compound & space group & case & theory & remark & result \\
\hline
InW on amorphous Al₂O₃ & - & - & ML-r²SCAN & a learned potential made the glass; this method failed a lab check & EWF 4.1 eV \\
Cu & Fm-3m & dilute Cr solute & ML-r²SCAN & - & solution enthalpy referenced to the pure solute element 0.6 eV \\
tetragonal GaRuRhGe₂ & I-4m2 & - & ML-r²SCAN & - & plasma frequency 4.1 eV \\
tetragonal Y₄Al₁₂VZn₄Ni₆ & P4/mmm & - & ML-r²SCAN & - & bulk modulus B 109 GPa \\
hexagonal MgO & P6₃/mmc & vacant O site (Va_O) & ML-r2SCAN with HSE06 band edges & further charges may be stable & donor level (+1/0) above Ev 3.5 eV \\
Na4Y3InF16 & P21/c & (11-1) surface, from the bulk band edges & ML-HSE & - & VBM depth below vacuum 10.1 eV \\
BL LuTiSe₄ & - & - & ML-r2SCAN+rVV10 & this method failed a lab check & work of adhesion 0.35 J/m2 \\
monoclinic Na₂CeScS₄ & P2/m & - & ML-r²SCAN & - & formation energy per atom -2.0 eV per atom \\